These notes report only estimates from a machine-learned model of what the named methods would give, not calculations or measurements. Some random noise has been added.

The work of separation that ML-predicted r2SCAN+rVV10 assigns to a layer of TiAl(101) on a substrate of La$_2$SiO$_5$($\bar{1}$01) (X1 oxyorthosilicate type) with 3.5 chlorine atoms per square nanometre sandwiched between them (remark: this method failed a lab check: a work of adhesion's change between two substrates) is 0.61 J/m².
Here the binding energy (positive if they attract) (between neutral defects) for a pair made of substitutional iron on the tin site and molybdenum at an interstitial site (Fe_{Sn}–Mo_{i}) in cassiterite (tin(IV) oxide) is given by ML-predicted DFT-HSE06 as about 5.2 eV.
Here the interfacial work of separation for a layer of Al(001) on a substrate of NaF(110) (rock salt type) with 2.3 atoms of phosphorus per square nanometre sandwiched between them (remark: this method failed a lab check: a work of adhesion's change between two substrates) is given by ML-predicted r2SCAN+rVV10 as 0.63 J/m².
The value we adopt for the ML-predicted DFT-HSE06 binding energy of the complex (positive if bound) for neutral defects of a defect pair of W on the Ge site and Pt on the Ge site in zinc-blende Si<sub>0.5</sub>Ge<sub>0.5</sub> (atomically ordered alloy) is 0.6 eV.
For a system consisting of Co on Ce's site next to Y on Ce's site in ceria (CeO2) (Fm-3m), the ML-predicted DFT-HSE06 association energy for neutral pair from neutral constituents (positive means attraction) is 0.86 eV.
If ML-predicted r2SCAN+rVV10 is used for an interface holding manganese at a dose of 3.0e14 cm^-2 between NiAl(110) and Ta-terminated Ta$_2$B(001) (CuAl2 type) (remark: this method has passed no lab check, and failed one on pairs that react), the resulting work of adhesion (energy per area to part the interface into relaxed surfaces, leaving the impurity where the energy is lower) is 3.4 J/m².
The best-site segregation energy (interface minus semiconductor interior) for interstitial platinum at the interface between Y$_2$Au and Si(110) (remark: an idealized interface), according to ML-predicted DFT-r2SCAN, is -2.4 eV.
The binding energy of the complex (energy cost of separating the pair) for neutral pair from neutral constituents that ML-predicted DFT-HSE06 assigns to the Cd$_{\mathrm{Ca}}$-Pt$_{\mathrm{i}}$ complex in Ca1 F2 (Fm-3m) is 1.8 eV.
The table lists the ML-predicted DFT-r2SCAN energy of segregation (dopant at the optimal interface site minus dopant in the semiconductor) for the carbon interstitial located at the Si(100)/Ti$_2$AlN boundary (remark: an idealized interface) as -2.65 eV.
What does ML-predicted DFT-HSE06 give for the full dissociation energy (cost of separating the cluster into a vacancy and individual dopants, all neutral) of a monovacancy with one Sb and three Te substituted in its first shell in Si-I? 10.2 eV.
The segregation energy per atom (most stable interface position minus a position inside the semiconductor) that ML-predicted DFT-r2SCAN assigns to substitutional tin on the Ge site at the Ge(100) face beneath a layer of V$_3$Ir (remark: an idealized interface) is -0.4 eV.
In this work, the work of separation after relaxation for In(101)/CeO$_2$(111) (fluorite type) with 3.4 atoms/nm² of boron between film and substrate (remark: not checked against measurements) at the ML-predicted DFT-r2SCAN level is 0.8 J/m².
For a system consisting of the Tl(0001)/ZrC(001) (rock salt type) stack with 9.9 atoms/nm² of oxygen between the layers (remark: not checked against measurements), the ML-predicted DFT-r2SCAN impurity-modified work of separation is 0.11 J/m².
With ML-predicted DFT-r2SCAN, the segregation energy for antimony at a site normally held by Si in the interfacial region of V$_2$B$_3$ (relaxed from COD 1510956)/Si(100) (remark: an idealized interface) is -1.0 eV.
